Task: estimate the ML-r²SCAN result for AgScF₄ [I4₁md].
Answer: hydrostatic bulk modulus 59 GPa

Task: estimate the ML-r2SCAN+U result for LaCr₃O₆ [C2/m].
Answer: hydrostatic bulk modulus 155 GPa

Task: estimate the ML-r²SCAN result for Ca₅Eu₅Au₆ [C2].
Answer: hydrostatic bulk modulus 37 GPa

Task: estimate the ML-r²SCAN result for Y₄Rh₇Ga₆ [Im3̄m].
Answer: hydrostatic bulk modulus 132 GPa

Task: estimate the ML-r²SCAN result for Sr2In2AgSbIr4 [Pm].
Answer: hydrostatic bulk modulus 106 GPa

Task: estimate the ML-r²SCAN result for ScAg₆In [P4/mmm].
Answer: hydrostatic bulk modulus 96 GPa

Q: What does ML-r²SCAN give for CrNb14O15 [R-3]?
A: The hydrostatic bulk modulus is 227 GPa.

Task: estimate the ML-r2SCAN+rVV10 result for Rb2ZnTe2 [Ibam].
Answer: hydrostatic bulk modulus 19 GPa